Machine-learning estimates, not calculations

alpha-aluminium oxide, Al_O-Naᵢ complex
functional: estimated hybrid DFT (HSE06)
binding energy (isolated defects minus complex) for Fermi energy at the valence band edge: -1.52 eV

hexagonal lanthanum(III) oxide, Be_La-Ge_La complex
functional: ML-estimated hybrid DFT (HSE06)
binding energy (isolated defects minus complex) for (Be_La–Ge_La) (q = 0) formed from Be_La (q = -1) + Ge_La (q = +1): 0.6 eV

elemental silicon, Clᵢ-Hᵢ complex
functional: surrogate hybrid DFT (HSE06)
binding energy (isolated defects minus complex) for neutral defects: 2.15 eV

monoclinic hafnium dioxide (space group P2₁/c, monoclinic), Ca_Hf-Li_Hf complex
functional: ML-hybrid DFT (HSE06)
binding energy (isolated defects minus complex) for (Ca_Hf–Li_Hf) (q = -3) formed from Ca_Hf (q = -2) + Li_Hf (q = -1): 0.52 eV

HfZrO4 (space group Pc), interstitial Be next to interstitial Be, an ordered alloy
functional: ML-hybrid DFT (HSE06)
binding energy (isolated defects minus complex) for (Beᵢ–Beᵢ) (q = 0) formed from Beᵢ (q = 0) + Beᵢ (q = 0): 0.56 eV

cadmium(II) telluride, Ag_Cd-V_Cd complex
functional: ML-estimated hybrid DFT (HSE06)
binding energy (isolated defects minus complex) for (Ag_Cd–V_Cd) (q = 0) formed from Ag_Cd (q = 0) + V_Cd (q = 0): 0.37 eV

α-quartz silicon dioxide, C_O-Cu_Si complex
functional: ML-estimated hybrid DFT (HSE06)
binding energy (isolated defects minus complex) for Fermi energy at mid-gap: 4.09 eV

BN (space group F-43m), Ba on B's site next to a vacancy of B
functional: estimated hybrid DFT (HSE06)
binding energy (isolated defects minus complex) for Fermi energy at the conduction band edge: 0.25 eV

indium(III) phosphide, Nb_In-Clᵢ complex
functional: ML-hybrid DFT (HSE06)
binding energy (isolated defects minus complex) for Fermi energy at the conduction band edge: 0.67 eV

zinc-blende Si₀.₅Ge₀.₅, In_Ge-Hᵢ complex, an ordered alloy
functional: ML-predicted hybrid DFT (HSE06)
binding energy (isolated defects minus complex) for (In_Ge–Hᵢ) (q = 0) formed from In_Ge (q = -1) + Hᵢ (q = +1): 0.72 eV

germanium, As_Ge-Liᵢ complex
functional: surrogate hybrid DFT (HSE06)
binding energy (isolated defects minus complex) for neutral defects: 0.05 eV

2H-WS2 (space group P63/mmc), O on S's site next to interstitial W
functional: ML-predicted hybrid DFT (HSE06)
binding energy (isolated defects minus complex) for (O_S–Wᵢ) (q = 0) formed from O_S (q = 0) + Wᵢ (q = 0): 0.37 eV

4H-carborundum (space group P6₃mc, hexagonal), Ga_Si-Mg_C complex
functional: ML-predicted hybrid DFT (HSE06)
binding energy (isolated defects minus complex) for Fermi energy at the valence band edge: 1.82 eV

monoclinic zirconium oxide, Crᵢ-Niᵢ complex
functional: surrogate hybrid DFT (HSE06)
binding energy (isolated defects minus complex) for neutral defects: 0.52 eV

aluminium nitride, Ca_Al-Nᵢ complex
functional: estimated hybrid DFT (HSE06)
binding energy (isolated defects minus complex) for (Ca_Al–Nᵢ) (q = 0) formed from Ca_Al (q = -1) + Nᵢ (q = +1): 1.05 eV

cuprite dicopper oxide, Mg_Cu-Cᵢ complex
functional: estimated hybrid DFT (HSE06)
binding energy (isolated defects minus complex) for (Mg_Cu–Cᵢ) (q = -1) formed from Mg_Cu (q = 0) + Cᵢ (q = -1): 1.64 eV

carbon (space group Fd3̄m, cubic), N_C-Si_C complex
functional: ML-estimated hybrid DFT (HSE06)
binding energy (isolated defects minus complex) for Fermi energy at mid-gap: 1.14 eV

gallium(III) nitride, La_Ga-Nᵢ complex
functional: ML-predicted hybrid DFT (HSE06)
binding energy (isolated defects minus complex) for (La_Ga–Nᵢ) (q = +1) formed from La_Ga (q = 0) + Nᵢ (q = +1): -0.01 eV

rutile TiO2 (space group P42/mnm), Ca on Ti's site next to a vacancy of O
functional: ML-predicted hybrid DFT (HSE06)
binding energy (isolated defects minus complex) for (Ca_Ti–V_O) (q = 0) formed from Ca_Ti (q = -2) + V_O (q = +2): 0.37 eV

aluminium arsenide, Lu_Al-Oᵢ complex
functional: ML-estimated hybrid DFT (HSE06)
binding energy (isolated defects minus complex) for (Lu_Al–Oᵢ) (q = 0) formed from Lu_Al (q = 0) + Oᵢ (q = 0): 0.32 eV

indium gallium zinc oxide (space group P2/m, monoclinic), Sc_Zn-V_Ga complex, an ordered alloy
functional: estimated hybrid DFT (HSE06)
binding energy (isolated defects minus complex) for neutral defects: 1.81 eV

rhombohedral lanthanum aluminum oxide (space group R3̄c, rhombohedral), Y_La-Zr_La complex
functional: ML-hybrid DFT (HSE06)
binding energy (isolated defects minus complex) for neutral defects: 0.06 eV

wurtzite ZnO (space group P63mc), C on O's site next to a vacancy of O
functional: ML-estimated hybrid DFT (HSE06)
binding energy (isolated defects minus complex) for (C_O–V_O) (q = -1) formed from C_O (q = -1) + V_O (q = 0): 0.32 eV